Approximate values: calculated results with some random noise added.

Evaluating the segregation energy from bulk Al0.25Ga0.75N for Mg in place of Al or Ga at the interface of Al0.25Ga0.75N on GaN(0001) (2.85×10¹⁴ per cm²) with approximate hybrid DFT (HSE06) gives about -0.10 eV.
Approximate hybrid DFT (HSE06) | magnesium replacing germanium or silicon at the interface of Si0.5Ge0.5 grown on (001)-oriented germanium (1.55×10¹⁴ atoms/cm²) (remark: the alloy is an ordered stand-in) | segregation energy from bulk Si0.5Ge0.5 | -0.5 eV
In the case of O in place of As or P at the interface of In0.5Ga0.5As on InP(001) (1.43×10¹⁴ per cm²), the segregation energy from bulk In0.5Ga0.5As from approximate hybrid DFT (HSE06) is about -0.19 eV.
System: Sb in place of Ge or Si at the interface of Ge on Si(001) (1.69×10¹⁴ per cm²); functional: approximate hybrid DFT (HSE06); energy change on moving the impurity from bulk germanium to the interface: about -0.2 eV.
The approximate DFT (r2SCAN) segregation energy from bulk GaAs for sulfur occupying the arsenic site at the boundary between the In0.25Ga0.75As layer and the underlying GaAs(001) (0.78×10¹⁴ atoms/cm²) is -0.2 eV.
For the segregation energy from bulk Si0.25Ge0.75 of substitutional Sn on Ge or Si sites at the Ge/Si0.25Ge0.75(001) interface (0.79×10¹⁴ atoms/cm²) (remark: the alloy is an ordered stand-in), approximate DFT (r2SCAN) yields 0.07 eV.
Evaluating the segregation energy from bulk Si0.5Ge0.5 for selenium replacing germanium or silicon at the interface of Si0.5Ge0.5 grown on (001)-oriented germanium (1.55×10¹⁴ atoms/cm²) (remark: the alloy is an ordered stand-in) with approximate hybrid DFT (HSE06) gives about -0.12 eV.
For a system consisting of interstitial F at the In0.5Ga0.5As/InP(001) interface (1.43×10¹⁴ atoms/cm²), the approximate hybrid DFT (HSE06) segregation energy from bulk In0.5Ga0.5As is about -0.1 eV.
Within approximate DFT (r2SCAN), the segregation energy from bulk GaAs for Cu as an interstitial at the interface of In0.5Ga0.5P on GaAs(001) (1.56×10¹⁴ per cm²) comes to about -0.25 eV.
If you need the segregation energy from bulk GaAs for B substituting for Al or Ga at the Al0.25Ga0.75As/GaAs(001) interface (1.56×10¹⁴ atoms/cm²), approximate DFT (r2SCAN) gives about 0.0 eV.
In the approximate DFT (r2SCAN) description of substitutional Pb on the Ge site at the GaAs/Ge(110) interface (1.46×10¹⁴ atoms/cm²), the energy change on moving the impurity from bulk germanium to the interface is about -0.1 eV.
For the segregation energy from bulk Si0.5Ge0.5 for antimony replacing germanium or silicon at the interface of Si0.5Ge0.5 grown on (001)-oriented germanium (0.78×10¹⁴ atoms/cm²) (remark: the alloy is an ordered stand-in), the approximate DFT (r2SCAN) value is about 0.04 eV.
The predicted segregation energy from bulk Si0.75Ge0.25 for As in place of Ge or Si at the interface of Si0.75Ge0.25 on Si(110) (0.6×10¹⁴ per cm²) (remark: the alloy is an ordered stand-in), using approximate DFT (r2SCAN), is -0.01 eV.
If you need the segregation energy from bulk In0.5Al0.5As for interstitial Cu at the In0.5Al0.5As/In0.5Ga0.5As(001) interface (0.72×10¹⁴ atoms/cm²), approximate DFT (r2SCAN) gives about -0.04 eV.
The approximate DFT (r2SCAN) prediction for the segregation energy from bulk GaAs of Si substituting for Al or Ga at the Al0.25Ga0.75As/GaAs(001) interface (1.56×10¹⁴ atoms/cm²) is about 0.00 eV.
If you need the energy change on moving the impurity from bulk silicon to the interface for substitutional Sb on the Si site at the GaP/Si(001) interface (1.69×10¹⁴ atoms/cm²), approximate DFT (r2SCAN) gives about 0.0 eV.
Within approximate DFT (r2SCAN), the energy change on moving the impurity from bulk silicon to the interface for the oxygen interstitial defect at the interface formed by Si0.75Ge0.25 on the (001) face of silicon (0.84×10¹⁴ atoms/cm²) (remark: the alloy is an ordered stand-in; a nearly equal site gives another shift) comes to -0.1 eV.
